Surrogate-model predictions

With surrogate HSE06, we obtain for W migration by the interstitial mechanism in SiC (P63mc) (4H, charge +4) a migration barrier of 2.44 eV. With estimated HSE06, we obtain for interstitial vanadium (V, which isn't a vacancy) next to interstitial vanadium (V, which isn't a vacancy) in HfO2 (Pca21) (remark: shallow levels aren't counted) an acceptor ionization energy (-1/0) of 4.77 eV.